Estimated by a model fitted to DFT

monoclinic gallium oxide, carbon–niobium complex (C(O)–Nb(Ga)) by surrogate HSE06 hybrid DFT -> E_bind for neutral defects (energy released on pairing) 1.51 eV
diamond-cubic carbon [Fd-3m, cubic], vanadium diffusing interstitially, singly negative by estimated r2SCAN meta-GGA -> migration barrier 3 eV
alpha-alumina [R-3c, rhombohedral], lithium–oxygen complex (Li(Al)–O(i)) by ML-estimated HSE06 hybrid DFT -> E_bind for Li(Al)[-1] + O(i)[+1] -> (Li(Al)–O(i))[0] (energy released on pairing) 2.12 eV
alpha-quartz GeO2 [P3121], Ca on Ge's site next to Fe on Ge's site by estimated HSE06 hybrid DFT -> E_bind for Ca(Ge)[+1] + Fe(Ge)[+1] -> (Ca(Ge)–Fe(Ge))[+2] (energy released on pairing) 0.97 eV
wurtzite GaN [P63mc], La on Ga's site next to Sc on Ga's site by estimated HSE06 hybrid DFT (remark: shallow levels aren't counted) -> (+1/0) charge transition level above the VBM 0.23 eV
rutile titanium dioxide [P4_2/mnm, tetragonal], strontium–chlorine complex (Sr(Ti)–Cl(i)) by estimated HSE06 hybrid DFT -> E_bind for Sr(Ti)[0] + Cl(i)[+1] + h⁺ -> (Sr(Ti)–Cl(i))[+2] (energy released on pairing) 0.63 eV
4H-silicon carbide, tellurium–oxygen complex (Te(C)–O(i)) by surrogate HSE06 hybrid DFT -> E_bind for Te(C)[0] + O(i)[0] -> (Te(C)–O(i))[0] (energy released on pairing) 2.1 eV
monoclinic ordered Hf0.5Zr0.5O2 [Pc, monoclinic], fluorine–zirconium complex (F(O)–Zr(O)), ordered alloy phase by ML-estimated HSE06 hybrid DFT (remark: shallow levels aren't counted) -> (+2/+1) charge transition level above the VBM 3.49 eV
monoclinic hafnium oxide, indium–yttrium complex (In(Hf)–Y(Hf)) by ML-predicted HSE06 hybrid DFT (remark: shallow levels aren't counted) -> (0/-2) charge transition level above the VBM 1.13 eV
alpha-quartz silica, complex formed by sodium at the silicon position and vanadium in an interstitial position by estimated HSE06 hybrid DFT (remark: shallow levels aren't counted) -> (+2/+1) charge transition level above the VBM 0.49 eV
cubic Sc2O3 [Ia-3], Mn on Sc's site next to Sn on Sc's site by ML-HSE06 hybrid DFT (remark: shallow levels aren't counted) -> (-2/-3) charge transition level above the VBM 4.84 eV
monoclinic InGaZnO4 (IGZO) [P2/m, monoclinic], zirconium–vacancy complex (Zr(Ga)–V(Zn)), ordered alloy phase by surrogate HSE06 hybrid DFT (remark: shallow levels aren't counted) -> (+1/0) charge transition level above the VBM 0.82 eV